Neural-network predictions (not simulated directly):

| compound | symmetry | case | functional | remark | ε(0/-) − E$_v$ [eV] |
|---|---|---|---|---|---|
| C12H12CuN2O7S | P-1 | Mg on Cu's site | ML-DD-RSH-CAM | further charges may be stable | 4.41 |